- Hf21.8Sc12.9Zn5.6O41.8N17.9 glass: ML-r²SCAN+rVV10 (remark: a learned potential made the glass) energy of formation from the elements -2.93 eV atom⁻¹
- KCr2Sb2 (I4/mmm), neutral Cr vacancy (VCr), Cr-rich: ML-r²SCAN+rVV10 energy of formation 0.84 eV
- WN/amorphous HfSiO4 stack: ML-r2SCAN (remark: a learned potential made the glass; this method failed a lab check) effective gate work function φm,eff 4.44 eV
- Li2Hf2VN5 (P-3m1): ML-r2SCAN estimated bandgap 0.62 eV